# A fitted model's guesses for real and hypothetical materials

- Ba2LaZrZn9 (P-3m1): ML-r2SCAN compression modulus 51 GPa
- Ca4Ni4CrO3(PO4)(P2O7)3 (P1): ML-r2SCAN+U compression modulus 84 GPa
- Sr2AgBiS4 (P1): ML-r2SCAN+rVV10 compression modulus 48 GPa
- Th2Zr12Al3Ge3C8 (P-6m2): ML-r2SCAN compression modulus 147 GPa
- TbNiAl2 (Cmcm): ML-r2SCAN compression modulus 98 GPa
- Ti2Mn2C3 (C2/m): ML-r2SCAN compression modulus 175 GPa
- Sr4Ge2PtN6 (P2_1/c): ML-r2SCAN compression modulus 91 GPa
- HfYAl2 (C222_1): ML-r2SCAN compression modulus 88 GPa
- YTaC (F-43m): ML-r2SCAN compression modulus 132 GPa
- La3UO6Cl3 (P63/m): ML-r2SCAN compression modulus 89 GPa
- Hf4SbAsIr2 (P-6m2): ML-r2SCAN compression modulus 158 GPa
- Ni2RhSe4 (P-1): ML-r2SCAN compression modulus 91 GPa
- YPtGe2 (P4/nmm): ML-r2SCAN compression modulus 111 GPa
- Tb5Co2In4 (I-42d): ML-r2SCAN compression modulus 63 GPa
- Mg3La2As4 (P-3m1): ML-r2SCAN+rVV10 compression modulus 62 GPa
- Zn6Fe2Cu3Pd15Au4 (P4mm): ML-r2SCAN compression modulus 168 GPa